ML-r²SCAN+rVV10 gives Sn3Bi2Sb (Cmcm) a single-crystal elastic constant C66 of 26 GPa.

ML-r2SCAN predicts that BiAg3Au4 (I4/mmm) has a single-crystal elastic constant C66 of 18 GPa.